Approximate values from a learned model for known or invented materials (not first-principles results):

ML-r2SCAN+rVV10 with HSE06 band edges run on monolayer MoSSe (S side down) on VN(100) (remark: this method failed a lab check) finished: ΦBn = 0.20 eV
ML-r2SCAN run on MnCoIrCu [F-43m] finished: E_f = -0.08 eV/atom
ML-r2SCAN+rVV10 run on BaTi6HgO14 [P2_1/m] finished: modulus of rigidity (G) = 51 GPa
ML-r2SCAN run on a-Cu0.66Ni0.28B0.06 (remark: a learned potential made the glass) finished: density ρ = 8.77 g/cm³
ML-G0W0 with spin-orbit coupling run on RbBa2BiO [P4/mmm] finished: predicted E_gap = 0.72 eV
ML-HSE06 run on BaAg2ZrF8 [P2/m] finished: predicted E_gap = 4.32 eV
ML-r2SCAN with HSE06 band edges run on tetragonal double perovskite Sr2GaSbO6, nitrogen substituting for oxygen, growth conditions giving the lowest defect formation energy (remark: further charges may be stable) finished: E_form (EF at midgap) = 3.41 eV
ML-r2SCAN run on YCuSi [P-62m] finished: room-temperature resistivity = 48 μΩ·cm
ML-RPBE run on PdNi2Ag12Au21 [Pmmm], (111) surface finished: COOH adsorption energy using the revised PBE functional of Hammer, Hansen and Nørskov = -0.37 eV
ML-HSE06 run on Sb2OSe2 [Fmm2] finished: predicted E_gap = 0.65 eV
ML-r2SCAN run on CaB2TeO6 [P-31c] (remark: without LO-TO splitting) finished: highest phonon wavenumber at q = 0 (without LO–TO splitting) = 1276 cm⁻¹
ML-r2SCAN run on HgZn2Te3 [Fdd2], (100) surface, from the bulk band edges finished: ionization potential (IP) = 5.19 eV